Predictions of a model fitted to DFT for possibly hypothetical materials (not calculations):

| Compound | Space group | Functional | Remark | Result |
|---|---|---|---|---|
| SrZr0.25Hf0.75O3/Y0.5Bi0.5ScO3 heterojunction on PbHf0.25Ti0.75O3(001) | - | an ML model of a dielectric-dependent hybrid + spin-orbit coupling | this method failed a lab check | CBO (Y0.5Bi0.5ScO3 relative to SrZr0.25Hf0.75O3) -0.62 eV |
| Tb6Mg24ScAlPd2 | Pmmm | ML-r2SCAN meta-GGA | - | bare plasma frequency ωpl 2.87 eV |
| sodium yttrium sulfide (0001) on top of bismuth oxyselenide (103) | - | ML-r2SCAN+rVV10 with HSE06 band edges | - | VBO (NaYS2 relative to Bi2O2Se) 0.15 eV |
| Y4In2AuZn | R-3m | ML-r2SCAN meta-GGA | - | shear modulus 31.1 GPa |